crystal & space group & functional & result \\
\hline
RaBrF & P4/nmm & ML-r2SCAN + SOC & conduction-band spin splitting 0 meV \\
trigonal GaRbMgCl$_{6}$ & P$\bar{3}$1c & ML-r2SCAN+rVV10 shifted to the HSE06 gap & real part of the refractive index at 589 nm with the electric field perpendicular to c 1.7 \\
junction between Ga$_{0.25}$In$_{0.75}$P and Al$_{0.875}$Ga$_{0.125}$As$_{0.4375}$P$_{0.5625}$, (001) orientation, at the in-plane lattice constant of Al$_{0.5625}$Ga$_{0.4375}$As & - & ML-HSE06 + SOC & predicted bandgap of the second layer 1.9 eV \\
ScTe & P4/nmm & ML-r2SCAN+rVV10 & ε″ (interband, 0.75 eV) 14 \\